Neural-network predictions for materials that may not exist

Within ML-DFT (r2SCAN), Ta<sub>2</sub>NbNi<sub>2</sub>RuB<sub>4</sub> (Pmm2) is found to have an unscreened plasma frequency of 2.9 eV. a-In<sub>13.1</sub>Ge<sub>12.8</sub>Si<sub>9.6</sub>O<sub>64.5</sub> was studied in ML-r²SCAN+rVV10 (remark: a learned potential made the glass), where its material density equals 4.6 g/cm3. ZnGe(PO<sub>4</sub>)<sub>2</sub> (C2/m) was studied in ML-DFT (r2SCAN), where its shear modulus equals 65 GPa. a-Zn<sub>15.8</sub>Ge<sub>9.4</sub>W<sub>7.9</sub>Te<sub>2.9</sub>O<sub>64</sub> was studied in ML-DFT (r2SCAN) (remark: a learned potential made the glass), where its DC dielectric constant equals 11.